* C2NiZn (space group P4/mmm): ML-r2SCAN meta-GGA plasma frequency 4.15 eV
* ErNb14Sn2PdPt (space group Cmmm): ML-r2SCAN meta-GGA plasma frequency 3.12 eV
* Sr2InGa6Cu11Ge4 (space group P-4m2): ML-r2SCAN meta-GGA plasma frequency 5.42 eV
* Y3Pt11Ge4 (space group P63/mmc): ML-r2SCAN meta-GGA plasma frequency 2.67 eV
* Zr6AlGe (space group Amm2): ML-r2SCAN meta-GGA plasma frequency 2.56 eV
* ScCo3P2 (space group C2/m): ML-r2SCAN meta-GGA plasma frequency 1.79 eV
* TiPd2Au2 (space group C2/m): ML-r2SCAN meta-GGA plasma frequency 3.61 eV
* MnNi3Cu (space group C2): ML-r2SCAN meta-GGA plasma frequency 4.59 eV
* NdAu2Al2 (space group P4/nmm): ML-r2SCAN+rVV10 plasma frequency 5.15 eV
* Ba2Ag3Zn5 (space group P-4m2): ML-r2SCAN meta-GGA plasma frequency 4.17 eV
* Tl4ClO2 (space group Cmcm): ML-r2SCAN+rVV10 plasma frequency 1.70 eV
* Zr2Sc6Ga12Fe3Co21 (space group R-3m): ML-r2SCAN meta-GGA plasma energy in r2SCAN 2.27 eV
* Eu2CuSi2O7 (space group P-421m): ML-r2SCAN meta-GGA plasma frequency 0.40 eV
* Ni3Cr2Pt (space group Cmmm): ML-r2SCAN meta-GGA plasma frequency 3.26 eV
* NiCa8 (space group I4/mmm): ML-r2SCAN meta-GGA plasma frequency 3.35 eV
* Zr6ZnIn (space group Pm-3): ML-r2SCAN meta-GGA plasma frequency 3.35 eV
* W5CoIr4 (space group P4/mmm): ML-r2SCAN meta-GGA plasma frequency 5.98 eV
* Mg15PtBi4 (space group P4/mmm): ML-r2SCAN meta-GGA plasma frequency 4.60 eV
* Mg2Ga5Ni2Ag6 (space group P-6m2): ML-r2SCAN meta-GGA plasma frequency 5.46 eV
* Y2RuSbSi2 (space group P42/mnm): ML-r2SCAN meta-GGA plasma frequency 2.99 eV
* La3Au4Zn4 (space group Immm): ML-r2SCAN meta-GGA plasma frequency 3.90 eV
* Ba3Co2Sb4 (space group C2/m): ML-r2SCAN meta-GGA plasma frequency 1.52 eV
* Zr5ZnCo3 (space group C2/m): ML-r2SCAN meta-GGA plasma frequency 2.16 eV
* W2RhIr (space group Pmm2): ML-r2SCAN meta-GGA plasma frequency 6.63 eV